Mn<sub>2</sub>GaSn (space group Fm-3m)
functional: ML-DFT (r2SCAN)
remark: without LO-TO splitting
top zone-centre optical mode: 205 1/cm

Ca<sub>2</sub>YRuO<sub>6</sub> (space group P2<sub>1</sub>/c)
functional: ML-DFT (r2SCAN)
remark: without LO-TO splitting
top zone-centre optical mode: 741 1/cm

Ba2As6O11 (space group P1)
functional: ML-DFT (r2SCAN)
remark: without LO-TO splitting
top zone-centre optical mode: 849 1/cm

Cs<sub>6</sub>NiF<sub>8</sub> (space group R-3)
functional: ML-PBE0
remark: without LO-TO splitting
top zone-centre optical mode: 369 1/cm